Predictions of a model fitted to DFT for real and hypothetical materials (not calculations).

crystal & space group & theory & bare plasma frequency ωpl [eV] \\
\hline
Gd₃Fe₅CoRu₃W₃ & Pmma & ML-r²SCAN & 2.38 \\